formula & symmetry & system & functional & remark & result \\
\hline
Na5Y2Sc3O10(10-14) & No. 166 & - & ML-r²SCAN & - & ionization energy 4.49 eV \\
TiVCr2SiO8 & No. 2 & - & ML-r2SCAN+U & - & estimated band gap 1.09 eV \\
LaAl0.75Lu0.25O3/K0.5Na0.5SbO3 on K0.5Na0.5NbO3(001) & - & - & an ML model of a dielectric-dependent hybrid + SOC & this method failed a lab check & hole barrier from the first layer into the second 0.77 eV \\
amorphous 75.4Ga2O3-14SiO2-10.5TeO2 (mol%) & - & - & ML-r²SCAN & a learned potential made the glass & static dielectric constant 10.7 \\
a-As60S40 & - & - & ML-r2SCAN+D3 & a learned potential made the glass & formation energy 0.01 eV/atom \\
CeRhGa2(130) & No. 63 & - & ML-r²SCAN & - & surface energy 1.19 J/m² \\
Ta3Nb6C8(2-1-12) & No. 162 & - & ML-RPBE & - & adsorption energy of OH by RPBE -0.76 eV \\
Cu–β-Ga2O3(100) interface & - & - & ML-r2SCAN with HSE06 band edges & this method failed a lab check & electron barrier 0.59 eV \\
Ca4Zr3SiO12 & No. 107 & - & ML-r2SCAN+rVV10 & - & estimated band gap 3.83 eV \\
Sn(100)/SnSe monolayer & - & - & ML-r2SCAN+rVV10 with HSE06 band edges & this method failed a lab check & electron barrier 0.72 eV \\
CaAu12 & I4/mmm & - & ML-r²SCAN & - & plasma frequency 5.40 eV \\
rhodium & - & Se as a dilute alloying solute & ML-r²SCAN & - & heat of solution from its element 1.02 eV \\
Mg5HgS6 & No. 15 & - & ML-r²SCAN & - & electron effective mass 0.33 electron masses \\
Ni3SnGa(201) & No. 65 & - & ML-r²SCAN & - & surface energy 1.43 J/m² \\
Fe2B–Si(001) interface, with interfacial Sb & - & - & ML-r2SCAN with HSE06 band edges & this method failed a lab check & electron barrier 0.39 eV \\
CsY(SeO3)Br2(110) & No. 2 & from the bulk band edges & ML-r²SCAN & - & ionization energy 7.10 eV \\